Surrogate-model predictions

When Mg at a Si site paired with Si in place of one C atom in 4H-SiC is calculated with ML-estimated HSE06 (remark: shallow levels aren't counted), the +5/+3 level relative to the VBM is 0.1 eV.

We ran surrogate HSE06 on Mo substituting for Hf beside a Mg_Hf substitution in monoclinic HfO2 (space group P21/c) (remark: shallow levels aren't counted) and found that its (+2/0) level measured from the valence band maximum is 0.87 eV.

When S on Si's site next to Sr on Si's site in diamond cubic Si is calculated with ML-estimated HSE06 (remark: shallow levels aren't counted), the +2/+1 ionization level above the VBM is 0.17 eV.

When the Li interstitial adjacent to substitutional C on the Si site in α-quartz SiO2 is calculated with surrogate HSE06 (remark: shallow levels aren't counted), the transition level above valence band (0/-1) is 5.82 eV.

When the P_N-Ti_Al pair in 2H-AlN is calculated with ML-estimated HSE06 (remark: shallow levels aren't counted), the +1/0 thermodynamic level (from VBM) is 3.52 eV.

We ran ML-estimated HSE06 on the C_N substitutional defect next to Ti substituting for Ga in wurtzite GaN (remark: shallow levels aren't counted) and found that its transition level for +1/0 relative to the VBM is 0.11 eV.

We ran surrogate HSE06 on the first-neighbour pair formed by Se substituting for O and the Lu-on-In substitution in crystalline InGaZnO4, with Ga and Zn ordered in rows (remark: shallow levels aren't counted) and found that its energy of the +1/0 transition above the valence band top is 1.01 eV.

When an interstitial Ni atom with Be on the Ga sublattice as its nearest neighbour in zinc-blende GaAs (space group F-43m) is calculated with estimated HSE06 (remark: shallow levels aren't counted), the 0/-1 level relative to the VBM is 0.55 eV.

When Bi on C's site next to interstitial Be in C (space group Fd-3m) is calculated with ML-HSE06 (remark: shallow levels aren't counted), the transition level above valence band (+2/+1) is 1.6 eV.

We ran ML-predicted HSE06 on strontium replacing a hafnium atom paired with interstitial beryllium in Hf0.5Zr0.5O2 in hafnia's polar orthorhombic form, with Hf and Zr in alternate (001) planes (remark: shallow levels aren't counted) and found that its E(-2/-4) − E_VBM is 5.52 eV.

We ran estimated HSE06 on Ga replacing an Al atom paired with an extra, interstitial Ni atom in corundum (Al2O3) (remark: shallow levels aren't counted) and found that its ε(+2/+1) above the valence band maximum is 2.81 eV.

We ran estimated HSE06 on a Fe interstitial beside an In atom occupying a Zr site in monoclinic ZrO2 (remark: shallow levels aren't counted) and found that its +1/0 charge-state transition energy above the VBM is 2.52 eV.

When Sc on Ca's site next to a vacancy of Ca in fluorite CaF2 is calculated with ML-predicted HSE06 (remark: shallow levels aren't counted), the ε(0/-1) − E_V is 1.54 eV.

We ran ML-predicted HSE06 on Si occupying one Ga site adjacent to Mn at a site normally held by Ga in β-Ga2O3 (remark: shallow levels aren't counted) and found that its transition level above valence band (+3/+2) is 0.27 eV.

When Al on the Si sublattice as a nearest neighbour of a single Nb atom replacing Si in hafnon, HfSiO4 is calculated with ML-estimated HSE06 (remark: shallow levels aren't counted), the ε(0/-1) above the valence band maximum is 4.98 eV.